Neural-network predictions for materials that may not exist (not first-principles results)

- Ta0.54Nb0.3B0.16O2.34 glass: ML-r²SCAN+rVV10 (remark: a learned potential made the glass) Young's modulus 76 GPa
- rhenium (0001)/ML antimony telluride contact: ML-r²SCAN+rVV10 unrelaxed interfacial cleavage energy 1.78 J/m^2
- triclinic C18H12N2O4 in P-1: ML-hybrid DFT (HSE06) estimated bandgap energy 2.99 eV
- monoclinic Mg15ISb16Pt48 in Cm: ML-DFT (r2SCAN) formation enthalpy -0.57 eV per atom
- monoclinic Rb3Sr2TaS6 in C2/m: ML-r²SCAN+U electron band mass 1.05 m₀
- (001) orthorhombic lanthanum pentaphosphate surface: ML-r²SCAN+U valence band maximum below the vacuum level 8.48 eV
- fcc arsenic, isolated Co solute atom: ML-DFT (r2SCAN) heat of solution with respect to the pure elemental solute 0.04 eV
- orthorhombic La3Lu5O8I4Br4 in Cmm2: ML-DD-RSH-CAM with spin-orbit coupling estimated bandgap energy 5.26 eV